Surrogate-model predictions

ML-estimated HSE06 predicts that the nearest-neighbour configuration of Ca substituting for Y and La on the Y sublattice in bixbyite Y2O3 (remark: shallow levels aren't counted) has a ε(0/-1) − E_V of 0.73 eV.

ML-HSE06 predicts that a Ge atom occupying a Si site beside Ag substituting for C in 3C-SiC (remark: shallow levels aren't counted) has a +2/+1 transition level relative to the CBM (downward) of 1.86 eV.

ML-HSE06 predicts that Mg on the Sn sublattice with one As atom in place of a host O atom as its nearest neighbour in rutile SnO2 [P42/mnm] (remark: shallow levels aren't counted) has a ε(-1/-2) referenced to the valence band edge of 2.82 eV.

ML-estimated HSE06 gives a nearest-neighbor pair of substitutional aluminum on the indium sublattice and aluminum replacing an indium atom in InGaZnO4 [P2/m] (an ordered alloy) (remark: shallow levels aren't counted) a +2/+1 level, VBM-referenced of 0.03 eV.

estimated HSE06 predicts that a nearest-neighbor pair of interstitial Mn and a Sc_Si substitution in Si-I has a binding energy for all-neutral constituents of 1.74 eV.

surrogate r2SCAN predicts that Se in interstitial configuration in charge state -2 in HfO2 (polar orthorhombic) has a diffusion barrier of 1.12 eV.

surrogate r2SCAN gives O_i in the 0 charge state in AlAs [F-43m] (zinc-blende) a migration barrier of 1.97 eV.

ML-r2SCAN gives Co migration by the interstitial mechanism in Al2O3 [R-3c] (corundum, charge 0) an energy barrier for diffusion (excluding formation) of 1.76 eV.

ML-HSE06 predicts that a Na_i interstitial beside silver at a zirconium site in monoclinic ZrO2 has a binding energy (positive if they attract) (Ag_Zr(0) + Na_i(+1) → Ag_Zr–Na_i(+1)) of 0.52 eV.

estimated HSE06 gives Al on the Si sublattice immediately neighbouring the Si monovacancy in α-quartz SiO2 a E_B (neutral) of 1.82 eV.

surrogate HSE06 gives a single Li interstitial with one Ge atom in place of a host Ga atom as its nearest neighbour in wurtzite GaN [P63mc] a stabilization energy of the pair in Ge_Ga(+1) + Li_i(+1) → Ge_Ga–Li_i(+2) of -0.48 eV.

ML-predicted HSE06 gives interstitial Co next to interstitial Cu in germanium (remark: shallow levels aren't counted) a +2/0 thermodynamic level (from VBM) of 0.65 eV.

ML-predicted HSE06 gives Ga at a site normally held by Ge with Na at a site normally held by Ge as its nearest neighbour in rutile GeO2 [P42/mnm] (remark: shallow levels aren't counted) a -2/-3 ionization level above the VBM of 1.85 eV.

estimated HSE06 gives Nb occupying one Ga site as a nearest neighbour of C at an interstitial site in zinc-blende GaAs an energy released by the reaction Nb_Ga(+1) + C_i(0) → Nb_Ga–C_i(+1) of 0.76 eV.

ML-predicted HSE06 predicts that the -1 state of vacancy-assisted Re on Ga sites (with V_Ga) in zinc-blende GaSb has a migration barrier of 1.99 eV.

ML-predicted HSE06 gives Nb on Si's site next to a vacancy of N in Si2N2O [Cmc21] (remark: shallow levels aren't counted) a position of the +2/+1 level above the VBM of 1.59 eV.

ML-predicted HSE06 gives the Li_i-Mn_i pair in β-Ga2O3 (remark: shallow levels aren't counted) a ε(+4/+3) above the valence band maximum of 1.06 eV.

estimated HSE06 predicts that the Cu-on-Ga substitution next to one H atom in an interstitial position in zinc-blende GaP has a pair binding energy at total charge 0 of 1.17 eV.

ML-HSE06 predicts that Lu on Hf's site next to a vacancy of O in HfZrO4 [Pc] (an ordered alloy) (remark: shallow levels aren't counted) has a transition level for +1/0 relative to the VBM of 3.93 eV.

surrogate HSE06 predicts that Fe in place of one In atom next to Sn at an In site in c-In2O3 has an energy lowering upon pairing, Fe_In(0) + Sn_In(+1) → Fe_In–Sn_In(+1) of 0.01 eV.

ML-predicted HSE06 predicts that a complex of a K atom at an interstitial site and a Li_i interstitial in wurtzite AlN [P63mc] (remark: shallow levels aren't counted) has a ε(+2/0) referenced to the valence band edge of 4.67 eV.

ML-predicted r2SCAN predicts that C atom at an interstitial site carrying total charge 0 in Si3N4 (β-phase) has a migration enthalpy of 1.23 eV.

surrogate HSE06 predicts that a complex of a beryllium atom occupying a titanium site and substitutional gallium on the titanium sublattice in rutile (TiO2) has a binding energy of the 0 complex of 0.5 eV.

estimated r2SCAN predicts that interstitial iodine diffusion in MoS2 [P63/mmc] (bulk 2H, charge +1) has an energy barrier for diffusion (excluding formation) of 0.71 eV.